Output of a DFT surrogate for materials that may not exist:

Cs8CaSc6GeS16 (221) surface (P2/m, no. 10) by ML-r2SCAN => IP 4.1 eV
KSrSiTaN4 (001) surface (P4/nmm, no. 129) by ML-r2SCAN => IP 2.2 eV
Sc2SiO5 (scandium oxyorthosilicate) (P2_1/c, no. 14), (100) surface by ML-r2SCAN => IP 6.7 eV
LiNbSeS (Pnma), (100) surface by ML-r²SCAN+rVV10 => IP 2.4 eV
Ba7Ra4In2MoO23 (10-12) surface (P-3, no. 147) by ML-r2SCAN => IP 3.9 eV
C3H5N5O6 (P-1), (100) surface by ML-r²SCAN+rVV10 => IP 6.9 eV
ZrO(SeO3) (Cmcm, no. 63), (110) surface by ML-r2SCAN => IP 7.4 eV
Cu3NiSiS5 (1-10) surface (P1, no. 1) by ML-r²SCAN+rVV10 => IP 5.5 eV
Fr2NaCeF6 (111) surface (Fm-3m, no. 225) by ML-r2SCAN => IP 2.1 eV
tetragonal TmAgTe2 (101) surface by ML-r²SCAN+rVV10 (remark: 4f levels left out) => IP 5.3 eV
Rb4PbH4S (210) surface (I4/m, no. 87) by ML-r²SCAN+rVV10 => IP 3.6 eV
BaIn2As2 (210) surface (P2/m, no. 10) by ML-r²SCAN+rVV10 => IP 3.6 eV
CaCdZr2N4 (01-18) surface (R-3m, no. 166) by ML-r2SCAN => IP 3.9 eV
Na2Lu2P4PdS13 (P21/m), (32-1) surface by ML-r2SCAN => IP 5.8 eV
MgAu2O4 (001) surface (I4_1/amd, no. 141) by ML-r²SCAN+U => IP 6.6 eV
Sr6YSc(LaO3)6 (3-2-12) surface (R-3, no. 148) by ML-r2SCAN => IP 4.3 eV
CaPtO3 (01-12) surface (R-3, no. 148) by ML-r2SCAN => IP 4.4 eV
RbTbGeS4 (100) surface (P2_1, no. 4) by ML-r2SCAN (remark: 4f levels left out) => IP 4.8 eV
Be2CdZn2Se5 (100) surface (Cmc2_1, no. 36) by ML-r²SCAN+rVV10 => IP 6.2 eV
KTmTe2 (100) surface (I4/mcm, no. 140) by ML-r²SCAN+rVV10 (remark: 4f levels left out) => IP 5.3 eV
Al2Ge2S7 (110) surface (Cmc2_1, no. 36) by ML-r2SCAN => IP 6.5 eV
Sc3Ge6SbTe12 (P-1), (01-1) surface by ML-r²SCAN+rVV10 => IP 5.0 eV
Na3SnSb3 (P21/c), (120) surface by ML-r2SCAN => IP 3.8 eV
RbNbS3 (110) surface (Cmc2_1, no. 36) by ML-r2SCAN => IP 5.4 eV
SrV2O6 (P-1), (111) surface by ML-r²SCAN+U+rVV10 => IP 7.6 eV
Cs8Bi2Te (114) surface (Immm, no. 71) by ML-r²SCAN+rVV10 => IP 1.8 eV
AlVCrO7 (010) surface (Pnma, no. 62) by ML-r²SCAN+U => IP 8.5 eV
CaGa(HSiO4)(SiO4)·2H2O (001) surface (P2_1, no. 4) by ML-r²SCAN+rVV10 => IP 7.2 eV
Na4Ca2Tl8CdO9 (001) surface (C2/c, no. 15) by ML-r2SCAN => IP 4.1 eV
Mg2SnS2O2 (Pban), (101) surface by ML-r2SCAN => IP 5.9 eV
Pb3O2Br2 (001) surface (Pnma, no. 62) by ML-r²SCAN+rVV10 => IP 6.1 eV
Ca7Mn4V4O24 (1-10) surface (P-1, no. 2) by ML-r²SCAN+U => IP 5.7 eV